A machine-learned model estimated all of the following values to approximate the stated functional; they are not calculations or measurements. Some random noise has been added.

According to ML-predicted HSE06, the pair binding energy for Si occupying one O site in the first coordination shell of an extra F atom between lattice sites in CeO2 (Fm-3m) (remark: all defects neutral) equals 0.28 eV.
At the ML-predicted HSE06 level, the binding energy (cost of moving the two defects far apart, all species neutral) for substitutional Bi on the S site directly beside a single Ag atom replacing W in WS2 (P63/mmc) is 1.2 eV.
When P on the Se sublattice directly beside an extra Mn atom on the monolayer in monolayer WSe2 is treated with ML-predicted HSE06, the association energy (energy released on pairing, with all species neutral) is 1.8 eV.
The predicted pair binding energy for the nearest-neighbour pair of substitutional Mn on the Hf site and the Zr monovacancy in Hf0.5Zr0.5O2 in hafnia's polar orthorhombic form, with Hf and Zr in alternate (001) planes (remark: all defects neutral), using ML-predicted HSE06, is 1.95 eV.
If ML-predicted HSE06 is used for a defect pair in zinc-blende GaP with Na at an interstitial site next to S occupying one P site, the resulting pair binding strength (energy by which the neutral pair lies below its separate neutral constituents) is 0.2 eV.
The ML-predicted HSE06 data give the complex binding energy (sum of the two neutral formation energies minus that of the neutral pair) for an extra Cu atom between lattice sites and the Mn_i defect on neighbouring sites in CeO2 (Fm-3m) as 0.7 eV.
Going by ML-predicted HSE06, the defect binding energy (pair and separate parts all uncharged, positive means bound) for BeO containing Br occupying one O site and P occupying one O site as nearest neighbours should be 5.4 eV.
With ML-predicted HSE06, the binding energy (neutral pair relative to its separate neutral parts, positive if bound) for the S interstitial and the Mn interstitial on neighbouring sites in rutile SnO2 is 2.09 eV.
Q: What is the ML-predicted HSE06 binding energy (drop in energy from two distant neutral defects to one neutral pair) for Na on the Mo sublattice as a nearest neighbour of interstitial S in MoS2 (P63/mmc)? A: about 1.59 eV.
If you need the defect-pair binding energy (all species neutral, positive for attraction) for the nearest-neighbour pair of a vacancy left by a missing Se atom and Sr occupying one Mo site in monolayer MoSe2, ML-predicted HSE06 gives about 2.78 eV.
The binding energy (drop in energy from two distant neutral defects to one neutral pair) that ML-predicted HSE06 assigns to the Ag_i defect directly beside one Zn atom in an interstitial position in orthorhombic Si2N2O is 0.9 eV.
